Machine-learning estimates, not calculations

the tetragonal Ta3B2(110)/hexagonal Cr2AlC(0001) interface was studied in ML-estimated r2SCAN+rVV10, where its work of separation equals 5.33 J/m^2.
Within ML-estimated r2SCAN+rVV10, the tetragonal TaRu(101)/L12 Ni3Si(100) interface is found to have a work of separation of 5.17 J/m^2.
Within ML-estimated r2SCAN+rVV10, Fm-3m NdTe(100) on P213 CoSi(111) is found to have a work of separation of 2.34 J/m^2.
Within ML-estimated r2SCAN+rVV10, the orthorhombic CdP2(010)/orthorhombic Pb3O4(100) interface is found to have a work of separation of 0.75 J/m^2.
Cmcm ZrGe2(021) on F-43m LiZnP(110) was studied in ML-estimated r2SCAN+rVV10 (remark: this method failed a lab check: work of separation), where its work of separation equals 0.86 J/m^2.
Within ML-estimated r2SCAN+rVV10, the cubic CoSi2(111)/cubic CaF2(111) interface (remark: this method failed a lab check: work of separation) is found to have a work of separation of 0.62 J/m^2.
the rhombohedral RbHoS2(0001)/wurtzite CuI(10-10) interface was studied in ML-estimated r2SCAN+rVV10, where its work of separation equals 0.27 J/m^2.
the hexagonal Mg(0001)/hexagonal Ru(10-10) interface was studied in ML-estimated r2SCAN+rVV10, where its work of separation equals 3.38 J/m^2.
the NaCl-type GdSb(100)/orthorhombic Cu2GeTe3(010) interface was studied in ML-estimated r2SCAN+rVV10, where its work of separation equals 0.76 J/m^2.
the chalcopyrite CuBS2(103)/orthorhombic FeP2(001) interface was studied in ML-estimated r2SCAN+rVV10, where its work of separation equals 1.32 J/m^2.
the tetragonal TiSb2(110)/cubic LaPb3(110) interface was studied in ML-estimated r2SCAN+rVV10, where its work of separation equals 1.58 J/m^2.
Within ML-estimated r2SCAN+rVV10, P63/mmc Mo2GaC(0001) on R-3m Cs2O(0001) (remark: this method failed a lab check: work of separation) is found to have a work of separation of 0.48 J/m^2.
the B2 YbIn(100)/rhombohedral RbHoSe2(10-14) interface was studied in ML-estimated r2SCAN+rVV10 (remark: this method failed a lab check: work of separation), where its work of separation equals 1.03 J/m^2.
Within ML-estimated r2SCAN+rVV10, the monoclinic Pt3Si(10-1)/NaCl-type LaBi(100) interface is found to have a work of separation of 2.1 J/m^2.
the tetragonal TaP(001)/tetragonal InGaAs2(001) [zincblende (100)] interface was studied in ML-estimated r2SCAN+rVV10 (remark: this method failed a lab check: work of separation), where its work of separation equals 3.08 J/m^2.
the orthorhombic PtGe2(101)/cubic BaO(100) interface was studied in ML-estimated r2SCAN+rVV10 (remark: this method failed a lab check: work of separation), where its work of separation equals 1.12 J/m^2.
the tetragonal TaMoN(001)/cubic YH2(111) interface was studied in ML-estimated r2SCAN+rVV10, where its work of separation equals 2.01 J/m^2.
the tetragonal Hf2Ge(101)/cubic Si(100) interface was studied in ML-estimated r2SCAN+rVV10 (remark: this method failed a lab check: work of separation), where its work of separation equals 3.12 J/m^2.
the delafossite PtCoO2(0001)/D03-ordered Fe3Al(100) interface was studied in ML-estimated r2SCAN+rVV10, where its work of separation equals 5.91 J/m^2.
Cmcm YGe(001) on Fd-3m Ti2C(111) was studied in ML-estimated r2SCAN+rVV10, where its work of separation equals 2.81 J/m^2.
the orthorhombic Y3Ge5(001)/tetragonal V3B2(100) interface was studied in ML-estimated r2SCAN+rVV10, where its work of separation equals 3.49 J/m^2.
the tetragonal Ti3Ge(101)/B2 TmTl(110) interface was studied in ML-estimated r2SCAN+rVV10, where its work of separation equals 2.5 J/m^2.
Within ML-estimated r2SCAN+rVV10, Cmce CoGe2(110) on P4/mmm CuAu(110) is found to have a work of separation of 2.6 J/m^2.
the tetragonal FePt(100)/tetragonal CuAl2(101) interface was studied in ML-estimated r2SCAN+rVV10, where its work of separation equals 3.82 J/m^2.